- BaF₂ (barium fluoride) (P3₁21): ML-HSE06 high-frequency dielectric constant ε_∞ 2.25
- Ag16BiGa7Al8S32 (I-4): ML-r2SCAN and r2SCAN+rVV10 high-frequency dielectric constant ε_∞ 6.06
- C₄H₆MgO₆ (P2₁/c): ML-r2SCAN+U+rVV10 and HSE06 high-frequency dielectric constant ε_∞ 2.48
- Nd1 O14 Sc3 Zr4 (P1̄): ML-r2SCAN high-frequency dielectric constant ε_∞ 4.67
- Ge2 O3 (P3̄1m): ML-r2SCAN electronic dielectric permittivity ε_el (r2SCAN meta-GGA) 3.87
- Cd3 Cr4 O24 P6 (P1̄): ML-HSE06 high-frequency dielectric constant ε_∞ 3.28
- Ba5Li3Zn2Te3F11 (P21): ML-r2SCAN electronic dielectric permittivity ε_el (r2SCAN meta-GGA) 3.66
- CaZrO₃ (calcium zirconate) (R3̄): ML-r2SCAN electronic dielectric permittivity ε_el (r2SCAN meta-GGA) 3.80
- SrTh4(AsO4)6 (P1): ML-r2SCAN electronic dielectric permittivity ε_el (r2SCAN meta-GGA) 3.28
- Cl2 Cu3 O4 Sr2 (I4/mmm): ML-HSE06 high-frequency dielectric constant ε_∞ 3.73
- B2 O6 Sn1 Zr1 (R3̄): ML-r2SCAN and HSE06 high-frequency dielectric constant ε_∞ 3.94
- La2 O6 Se1 (C2/c): ML-HSE06 high-frequency dielectric constant ε_∞ 3.58
- Ca1 Cr2 F12 (P1̄): ML-r2SCAN+U and HSE06 high-frequency dielectric constant ε_∞ 2.45
- Ag1 Al1 Te4 Zn2 (P1): ML-r2SCAN electronic dielectric permittivity ε_el (r2SCAN meta-GGA) 7.83
- Fe1 K2 Li1 O3 (Cmme): ML-HSE06 high-frequency dielectric constant ε_∞ 3.09
- As3 In4 Rb1 Se2 (P4̄m2): ML-r2SCAN electronic dielectric permittivity ε_el (r2SCAN meta-GGA) 8.7
- Sm₂O₃ (samarium oxide) (R3̄c): ML-r2SCAN electronic dielectric permittivity ε_el (r2SCAN meta-GGA) 4.05
- Rb3HSe2O8 (C2/c): ML-r2SCAN high-frequency dielectric constant ε_∞ 2.44
- Ba1 Ca2 O3 (Pmmn): ML-r2SCAN electronic dielectric permittivity ε_el (r2SCAN meta-GGA) 3.72
- Se5 Si2 (Cc): ML-HSE06 high-frequency dielectric constant ε_∞ 5.38
- In4 S5 Te6 Ti3 (C222₁): ML-r2SCAN and r2SCAN+rVV10 high-frequency dielectric constant ε_∞ 10.8
- NaZr4W2O14 (P21): ML-PBEsol+U high-frequency dielectric constant ε_∞ 5.29
- SiMo7O23 (C2): ML-r2SCAN electronic dielectric permittivity ε_el (r2SCAN meta-GGA) 4.45
- CaZnP2 (P63/mmc): ML-r2SCAN high-frequency dielectric constant ε_∞ 9.8